formula, space group, theory, E_vac − E_F [eV]
(101) AgSn2Te3 surface, "Immm, #71", ML-r2SCAN+rVV10, 4.71
(221) LaNi3 surface, "Pm-3m, #221", ML-r2SCAN+rVV10, 3.01